CsSbO2 (010) (space group C2/c)
functional: ML-r²SCAN
ionization potential: 3.64 eV

AlGa3B5P9 (101) (space group P4/mnc)
functional: ML-r²SCAN+rVV10
ionization potential: 5.25 eV

Na2Li2ZnTeO6 (22-3) (space group C2)
functional: ML-r²SCAN
ionization potential: 5.14 eV

YZrO2N (12-32) (space group P-3m1)
functional: ML-r²SCAN+U
ionization potential: 5.00 eV

NaSrCaPbO4F (space group Ima2), (010) surface
functional: ML-r²SCAN
ionization potential: 5.36 eV

ScSbO2S (130) (space group Cmc21)
functional: ML-r²SCAN
ionization potential: 5.41 eV

Al6TeO12 (101) (space group P-1)
functional: ML-r²SCAN
ionization potential: 7.61 eV

Mg2ZnS3 (110) (space group Cmc21)
functional: ML-r²SCAN+rVV10
ionization potential: 6.78 eV